# ML estimates for known or invented materials (not first-principles results)

crystal	method	remark	result
In0.5625Ga0.4375As/InSb on In0.25Al0.75As(001)	ML-HSE06 + spin-orbit coupling	this method failed a lab check	conduction-band edge of InSb above that of In0.5625Ga0.4375As 0.27 eV
InP0.3125As0.6875–Al0.3125In0.6875As heterointerface on a (001) AlAs0.5Sb0.5 substrate	ML-HSE06 + spin-orbit coupling	this method failed a lab check	conduction-band edge of In0.6875Al0.3125As above that of InAs0.6875P0.3125 0.28 eV
Al0.8125Ga0.1875As0.4375Sb0.5625–AlP0.5625As0.4375 heterointerface on a (110) GaAs substrate	ML-HSE06 + spin-orbit coupling	this method failed a lab check	conduction-band edge of AlAs0.4375P0.5625 above that of Al0.8125Ga0.1875As0.4375Sb0.5625 0.05 eV
InAs–Ga0.5In0.5As heterointerface on a (001) Al0.8125Ga0.1875Sb substrate	ML-HSE06 + spin-orbit coupling	this method failed a lab check	conduction-band edge of In0.5Ga0.5As above that of InAs 0.08 eV
In0.125Al0.1875Ga0.6875P/In0.375Al0.625As0.25P0.75 on AlP0.6875Sb0.3125(001)	ML-HSE06 + spin-orbit coupling	this method failed a lab check	conduction-band edge of In0.375Al0.625As0.25P0.75 above that of In0.125Al0.1875Ga0.6875P 0.05 eV
Al0.875In0.125N–Al0.8125In0.1875N heterointerface on a (0001) GaN substrate	ML-HSE06 + spin-orbit coupling	this method failed a lab check	conduction-band edge of In0.1875Al0.8125N above that of In0.125Al0.875N -0.33 eV
In0.6875Ga0.3125As0.5625P0.4375–CdS0.75Se0.125Te0.125 heterointerface on a (001) InAs substrate	ML-HSE06 + spin-orbit coupling	this method failed a lab check	conduction-band edge of CdS0.75Se0.125Te0.125 above that of In0.6875Ga0.3125As0.5625P0.4375 0.18 eV
Ga0.3125In0.6875As–Ga0.3125In0.6875P heterointerface on a (001) InP substrate	ML-HSE06 + spin-orbit coupling	this method failed a lab check	conduction-band edge of In0.6875Ga0.3125P above that of In0.6875Ga0.3125As 0.48 eV
Zn0.375Cd0.625Se/GaAs0.8125P0.1875 on GaAs(001)	ML-HSE06 + spin-orbit coupling	this method failed a lab check	conduction-band edge of GaAs0.8125P0.1875 above that of Zn0.375Cd0.625Se 0.50 eV
AlP0.375As0.625–In0.125Al0.875As0.25P0.75 heterointerface on a (001) InP substrate	ML-HSE06 + spin-orbit coupling	this method failed a lab check	conduction-band edge of In0.125Al0.875As0.25P0.75 above that of AlAs0.625P0.375 -0.02 eV
InAs–In0.3125Al0.5Ga0.1875As heterointerface on a (001) InAs substrate	ML-HSE06 + spin-orbit coupling	this method failed a lab check	conduction-band edge of In0.3125Al0.5Ga0.1875As above that of InAs 0.62 eV
In0.75Ga0.25As0.375P0.625–AlP heterointerface on a (001) InP substrate	ML-HSE06 + spin-orbit coupling	this method failed a lab check	conduction-band edge of AlP above that of In0.75Ga0.25As0.375P0.625 0.10 eV
In0.1875Al0.125Ga0.6875As–Ga0.5Al0.5As heterointerface on a (001) GaAs substrate	ML-HSE06 + spin-orbit coupling	this method failed a lab check	conduction-band edge of Al0.5Ga0.5As above that of In0.1875Al0.125Ga0.6875As 0.44 eV
Ge/Hg0.3125Zn0.6875S0.6875Se0.3125 on Ge(110)	ML-HSE06 + spin-orbit coupling	this method failed a lab check	conduction-band edge of Hg0.3125Zn0.6875S0.6875Se0.3125 above that of Ge -0.43 eV
Ga0.875In0.125As–Ga0.625In0.375P heterointerface on a (001) InP substrate	ML-HSE06 + spin-orbit coupling	this method failed a lab check	conduction-band edge of In0.375Ga0.625P above that of In0.125Ga0.875As 0.41 eV
In0.3125Al0.3125Ga0.375As0.5Sb0.5–Cd0.9375Hg0.0625S heterointerface on a (001) GaAs substrate	ML-HSE06 + spin-orbit coupling	this method failed a lab check	conduction-band edge of Hg0.0625Cd0.9375S above that of In0.3125Al0.3125Ga0.375As0.5Sb0.5 -0.77 eV
In0.125Ga0.875As0.625Sb0.375–Al0.5Ga0.5As0.5Sb0.5 heterointerface on a (001) InP substrate	ML-HSE06 + spin-orbit coupling	this method failed a lab check	conduction-band edge of Al0.5Ga0.5As0.5Sb0.5 above that of In0.125Ga0.875As0.625Sb0.375 0.64 eV
GaAs–GaSb heterointerface on a (110) Ge substrate	ML-HSE06 + spin-orbit coupling	this method failed a lab check	conduction-band edge of GaSb above that of GaAs 0.00 eV
ZnS0.1875Te0.8125/In0.125Al0.875As0.8125Sb0.1875 on In0.375Al0.625As(001)	ML-HSE06 + spin-orbit coupling	this method failed a lab check	conduction-band edge of In0.125Al0.875As0.8125Sb0.1875 above that of ZnS0.1875Te0.8125 -0.22 eV
AlP/ZnS0.25Se0.0625Te0.6875 on MgS0.625Te0.375(110)	ML-HSE06 + spin-orbit coupling	this method failed a lab check	conduction-band edge of ZnS0.25Se0.0625Te0.6875 above that of AlP 0.50 eV
In0.625Ga0.375As0.875P0.125–In0.9375Ga0.0625As0.9375Sb0.0625 heterointerface on a (110) GaSb substrate	ML-HSE06 + spin-orbit coupling	this method failed a lab check	conduction-band edge of In0.9375Ga0.0625As0.9375Sb0.0625 above that of In0.625Ga0.375As0.875P0.125 0.06 eV
Al0.375Ga0.625As0.25Sb0.75–Cd0.8125Hg0.1875Se heterointerface on a (110) InAs substrate	ML-HSE06 + spin-orbit coupling	this method failed a lab check	conduction-band edge of Hg0.1875Cd0.8125Se above that of Al0.375Ga0.625As0.25Sb0.75 -0.92 eV
Ge0.09375Si0.90625–Ge0.6875Si0.3125 heterointerface on a (001) Si0.25Ge0.75 substrate	ML-HSE06 + spin-orbit coupling	this method failed a lab check	conduction-band edge of Si0.3125Ge0.6875 above that of Si0.90625Ge0.09375 0.57 eV
Cd0.8125Zn0.1875Se–In0.125Al0.875As0.3125Sb0.6875 heterointerface on a (001) InP substrate	ML-HSE06 + spin-orbit coupling	this method failed a lab check	conduction-band edge of In0.125Al0.875As0.3125Sb0.6875 above that of Zn0.1875Cd0.8125Se 0.99 eV
Ge0.75Si0.25–Sn0.0625Si0.9375 heterointerface on a (001) Si substrate	ML-HSE06 + spin-orbit coupling	this method failed a lab check	conduction-band edge of Si0.9375Sn0.0625 above that of Si0.25Ge0.75 -0.29 eV
Zn0.5Cd0.375Mg0.125S–Al0.1875Ga0.8125As0.75Sb0.25 heterointerface on a (001) ZnSe substrate	ML-HSE06 + spin-orbit coupling	this method failed a lab check	conduction-band edge of Al0.1875Ga0.8125As0.75Sb0.25 above that of Zn0.5Cd0.375Mg0.125S 0.33 eV
Ge0.5Si0.5–Ge0.0625Si0.9375 heterointerface on a (110) GaAs substrate	ML-HSE06 + spin-orbit coupling	this method failed a lab check	conduction-band edge of Si0.9375Ge0.0625 above that of Si0.5Ge0.5 -0.28 eV
Ga0.1875Al0.8125As–AlSb heterointerface on a (001) AlSb substrate	ML-HSE06 + spin-orbit coupling	this method failed a lab check	conduction-band edge of AlSb above that of Al0.8125Ga0.1875As 0.77 eV
Al0.8125In0.1875As–In0.5625Al0.25Ga0.1875As0.1875P0.8125 heterointerface on a (110) GaAs substrate	ML-HSE06 + spin-orbit coupling	this method failed a lab check	conduction-band edge of In0.5625Al0.25Ga0.1875As0.1875P0.8125 above that of In0.1875Al0.8125As 0.08 eV
In0.1875Al0.25Ga0.5625As/AlAs0.3125P0.6875 on In0.1875Al0.1875Ga0.625As(110)	ML-HSE06 + spin-orbit coupling	this method failed a lab check	conduction-band edge of AlAs0.3125P0.6875 above that of In0.1875Al0.25Ga0.5625As -0.08 eV
Ga0.3125In0.6875P–Ga0.25Al0.75P heterointerface on a (110) AlAs0.125P0.875 substrate	ML-HSE06 + spin-orbit coupling	this method failed a lab check	conduction-band edge of Al0.75Ga0.25P above that of In0.6875Ga0.3125P 0.07 eV
Mg0.375Cd0.0625Zn0.5625O–GaN heterointerface on a (0001) GaN substrate	ML-HSE06 + spin-orbit coupling	this method failed a lab check	conduction-band edge of GaN above that of Mg0.375Cd0.0625Zn0.5625O 0.01 eV